Output of a DFT surrogate for possibly hypothetical materials (not first-principles results)

With an ML model of the study of a defect (r2SCAN+rVV10, against HSE06's band edges), we obtain for the H interstitial in N2O (dinitrogen oxide) (Pnma) (remark: further charges may be stable) a defect formation energy at mid-gap under the most favorable growth conditions of 2.36 eV. Calculations on a Ce atom occupying an In lattice site in InSb (indium monoantimonide) (P6_3mc) with an ML model of the study of a defect (r2SCAN+rVV10, against HSE06's band edges) (remark: further charges may be stable) yield a defect formation energy at mid-gap under the most favorable growth conditions of 2.10 eV. Calculations on a Sb atom occupying a S lattice site in Ca3As2S6 (P-1) with an ML model of the study of a defect (r2SCAN+rVV10, against HSE06's band edges) (remark: further charges may be stable) yield a defect formation energy at mid-gap under the most favorable growth conditions of 2.61 eV. Calculations on Te vacancy in Ag2Ga2Te3Se (C2) (in the growth that favours it most) with ML-r2SCAN with HSE06 band edges (remark: further charges may be stable) yield a formation energy (E_F = E_g/2) of 2.00 eV. With ML-r2SCAN+rVV10 with HSE06 band edges, we obtain for P on Au's site in Au2P2S6 (C2/c) (in the growth that favours it most) (remark: further charges may be stable) a formation energy (E_F = E_g/2) of 1.56 eV. Calculations on an Al atom occupying a Hf lattice site in ordered Hf0.5Ti0.5O2 (I4_1/a) (at the allowed chemical potentials that minimize its formation energy) with ML-r2SCAN with HSE06 band edges (remark: further charges may be stable) yield a formation energy (E_F = E_g/2) of 1.11 eV. With ML-r2SCAN with HSE06 band edges, we obtain for Bi on the Ge site in GeBi8Se6S7 (P3m1) (at the allowed chemical potentials that minimize its formation energy) (remark: further charges may be stable) a formation energy (E_F = E_g/2) of -0.43 eV. Calculations on a Tb vacancy in Tb2SrO4 (Pnma) (at the allowed chemical potentials that minimize its formation energy) with ML-r2SCAN with HSE06 band edges (remark: further charges may be stable) yield a formation energy (E_F = E_g/2) of 0.74 eV. With an ML model of the study of a defect (r2SCAN, against HSE06's band edges, with one trapped carrier's self-interaction removed), we obtain for a Sb atom occupying a Sn lattice site in Sn3Ti7O20 (Cmmm) (remark: further charges may be stable) a defect formation energy at mid-gap under the most favorable growth conditions of -1.23 eV. Calculations on a Tm atom occupying a Nb lattice site in NbCaO4 (P-1) with an ML model of the study of a defect (r2SCAN, against HSE06's band edges) (remark: further charges may be stable) yield a defect formation energy at mid-gap under the most favorable growth conditions of 0.57 eV. With ML-r2SCAN+rVV10 with HSE06 band edges, we obtain for a Se vacancy in Ga4MgSb4Se (R3m) (at the allowed chemical potentials that minimize its formation energy) (remark: further charges may be stable) a formation energy (E_F = E_g/2) of 1.87 eV. Calculations on F on Te's site in TePbO4 (Cc) (in the growth that favours it most) with ML-r2SCAN with HSE06 band edges (remark: further charges may be stable) yield a formation energy (E_F = E_g/2) of 4.97 eV. Calculations on a Se vacancy in BeMgSe2 (Pna2_1) (at the allowed chemical potentials that minimize its formation energy) with ML-r2SCAN with HSE06 band edges (remark: further charges may be stable) yield a formation energy (E_F = E_g/2) of 2.44 eV. Calculations on an Al atom occupying a Ge lattice site in Ca2Ge3O8 (C2/m) (at the allowed chemical potentials that minimize its formation energy) with ML-r2SCAN with HSE06 band edges (remark: further charges may be stable) yield a formation energy (E_F = E_g/2) of 0.54 eV. Calculations on a N atom occupying an O lattice site in Ga14Mg3O24 (Cm) (at the allowed chemical potentials that minimize its formation energy) with ML-r2SCAN with HSE06 band edges (remark: further charges may be stable) yield a formation energy (E_F = E_g/2) of 2.10 eV. With an ML model of the study of a defect (r2SCAN, against HSE06's band edges), we obtain for interstitial C in Cd2Ge2AsP3 (C2) (remark: further charges may be stable) a defect formation energy at mid-gap under the most favorable growth conditions of 3.98 eV.